Every entry in this file is a machine-learned estimate of what the listed functional would return, not a calculated or measured result. Some random noise has been added.

[ML-estimated r2SCAN+rVV10] The film-substrate work of separation (including relaxation, with the impurity remaining on the surface where it is more stable) for the Al(111)/Al-ended AlB2(0001) (aluminium diboride structure) junction incorporating 5.4 atoms/nm² of N (remark: this method has passed no lab check, and failed one on pairs that react) is 1.3 J/m².
With ML-estimated r2SCAN+rVV10, the relaxed separation energy per unit area for an interface holding a sheet density of 6.5e14 N atoms per cm² between TiN(001) and FeSi-type CoSi(110) (remark: this method has passed no lab check, and failed one on pairs that react) is 1.6 J/m2.
The value we adopt for the ML-estimated r2SCAN work of separation of Ag(111) in contact with B-ended aluminium diboride-type VB2(0001) across an interface containing a sheet density of 1.3e15 H atoms per cm² (remark: not checked against measurements) is 0.21 J/m2.
Based on ML-estimated HSE06, the binding energy (cost of moving the two defects far apart, all species neutral) for Y at a site normally held by Si immediately neighbouring the Ag-on-Si substitution in Si is estimated at 1.97 eV.
For Al3Sc(111) deposited over 2.2 atoms of O per square nanometre on CaF2(111) (fluorite structure) (remark: this method failed a lab check: a work of adhesion's change between two substrates), the relaxed adhesion energy (work per area to split the interface, minimized over which surface keeps the impurity) at the ML-estimated r2SCAN+rVV10 level of theory is about 0.3 J/m2.
We report the ML-estimated HSE06 capture energy (drop in energy on adding one neutral interstitial to the neutral cluster) for interstitial S added to a vacancy with one P on neighbouring lattice sites in Ge (Fd-3m) as about 3.0 eV.
For the pairing energy (isolated neutral defects minus neutral pair, positive if bound) for vanadium at an interstitial site immediately neighbouring the Se_O substitutional defect in monoclinic ZrO2, the ML-estimated HSE06 value is 0.4 eV.
As for the nearest-neighbour configuration of a single As atom replacing W and the F-on-S substitution in WS2 (P63/mmc), the neutral binding energy (referenced to the two isolated neutral defects, positive if pairing is favoured) with ML-estimated HSE06 comes out at about 1.84 eV.
The ML-estimated HSE06 total complex binding energy (summed formation energies of the neutral constituents minus that of the neutral cluster) for a cluster of one Zn and three Mg substituted next to a vacancy in Si (Fd-3m) is 6.49 eV.
For the binding energy (drop in energy from two distant neutral defects to one neutral pair) of the Zr_Mo substitutional defect immediately neighbouring one Ag atom adsorbed on the sheet in monolayer MoS2, ML-estimated HSE06 yields 2.2 eV.
The short answer is that the ML-estimated r2SCAN+rVV10 relaxed work of separation (cost per unit area of detaching the film, with the impurity on the more favourable face) for Ir(111) on Na2O(111) (antifluorite structure) with 5.8e14 atoms/cm² of P where the two meet (remark: this method failed a lab check: a work of adhesion's change between two substrates) is 0.6 J/m².
Within the ML-estimated r2SCAN+rVV10 approximation, the relaxed separation work for Sb(0001) in contact with CoSi2(110) (fluorite structure) across an interface containing a sheet density of 6.7e14 H atoms per cm² (remark: this method has passed no lab check, and failed one on pairs that react) takes the value 0.8 J/m².
System: the interface between Cu(111) and Si-ended X1 oxyorthosilicate-type La2SiO5(010) containing Si impurities at 1.3e15 cm⁻² (remark: this method failed a lab check: a work of adhesion's change between two substrates); functional: ML-estimated r2SCAN+rVV10; film-substrate work of separation (including relaxation, with the impurity remaining on the surface where it is more stable): about 0.8 J/m2.
